Properties predicted by machine learning for materials that may not exist (not first-principles results)

ML-r²SCAN+rVV10 predicts that orthorhombic Ca₂SiO₄(100) covered by hexagonal Pd₂Si(10-10) has a shortest nearest-neighbour distance across the interface of 1.79 angstrom.